Surrogate-model predictions

formula, method, remark, result
Ni₃Si(100) on a HfS₃(001) substrate, estimated r2SCAN+rVV10, this method failed a lab check: work of separation, interface separation energy 2.24 J/m^2
Fe(110) on a ZnCN₂(110) substrate, estimated r2SCAN+rVV10, this method failed a lab check: work of separation, interface separation energy 1.2 J/m^2
Ga(010)/BeO(10−10) (wurtzite type) stack, estimated r2SCAN+rVV10, this method failed a lab check: a work of adhesion's change between two substrates, work of interfacial separation per unit area 0.37 J/m^2
PbSb₂O₆(10-12) on a tetragonal HfO₂(100) substrate, estimated r2SCAN+rVV10, -, interface separation energy 2.1 J/m^2
P-3m1 Co2AlSi2(11-20) on P63/mmc Nb4AlC3(0001), estimated r2SCAN+rVV10, -, interface separation energy 4.29 J/m^2
ScAlN₂(010) [wurtzite (10-10)] on a BaTe₂(112) substrate, estimated r2SCAN+rVV10, -, interface separation energy 1.09 J/m^2
AuZn(111) on a LaTe(100) substrate, estimated r2SCAN+rVV10, -, interface separation energy 1.53 J/m^2
PtGe₂(110) on a CuAl₂(211) substrate, estimated r2SCAN+rVV10, -, interface separation energy 1.81 J/m^2
PrCd(100) on a Hf(0001) substrate, estimated r2SCAN+rVV10, -, interface separation energy 2.51 J/m^2
Mo₂C(101) on a Mo₅Si₃(110) substrate, estimated r2SCAN+rVV10, -, interface separation energy 4.24 J/m^2
V₈N(100) on a PdAs₂(110) substrate, estimated r2SCAN+rVV10, -, interface separation energy 3.88 J/m^2
AgMg(110)/LaAlO₃(11−20) (rhombohedral perovskite type) stack, estimated r2SCAN+rVV10, this method failed a lab check: a work of adhesion's change between two substrates, work of interfacial separation per unit area 1.3 J/m^2
NdN(100) on a CuCrO₂(1-102) substrate, estimated r2SCAN+rVV10, -, interface separation energy 1.35 J/m^2
Ta(110)/HfGeO₄(112) (scheelite type) stack, estimated r2SCAN+rVV10, this method failed a lab check: a work of adhesion's change between two substrates, work of interfacial separation per unit area 3.09 J/m^2
Ba(110)/LaAlO₃(10−10) (rhombohedral perovskite type) stack, estimated r2SCAN+rVV10, this method failed a lab check: a work of adhesion's change between two substrates, work of interfacial separation per unit area 0.93 J/m^2
Ti₅Se₄(100) on a La₂O₂S(0001) substrate, estimated r2SCAN+rVV10, this method failed a lab check: work of separation, interface separation energy 0.72 J/m^2
Pnnm Ti2Se(100) on Fm-3m Mg2Sn(110), estimated r2SCAN+rVV10, this method failed a lab check: work of separation, interface separation energy 1.7 J/m^2
Pd₅B₂(201) on a CaAg(001) substrate, estimated r2SCAN+rVV10, -, interface separation energy 2.71 J/m^2
LaCuO₃(01-12) on an InPO₄(011) substrate, estimated r2SCAN+rVV10, this method failed a lab check: work of separation, interface separation energy 1.79 J/m^2
ZrB₂(10-11) on a TiTc(110) substrate, estimated r2SCAN+rVV10, -, interface separation energy 4.64 J/m^2
Rh(111)/BaO-terminated BaSnO₃(001) (cubic perovskite type) stack, estimated r2SCAN+rVV10, this method failed a lab check: a work of adhesion's change between two substrates, work of interfacial separation per unit area 0.93 J/m^2
Y₃TaO₇(110) on a Cd₂GeAs₄(100) substrate, estimated r2SCAN+rVV10, -, interface separation energy 0.9 J/m^2
Tl(0001)/VC(110) (rock salt type) stack, estimated r2SCAN+rVV10, "this method has passed no lab check, and failed one on pairs that react", work of interfacial separation per unit area 1.83 J/m^2
Cu₃Au(111) on a ScPt(110) substrate, estimated r2SCAN+rVV10, -, interface separation energy 2.9 J/m^2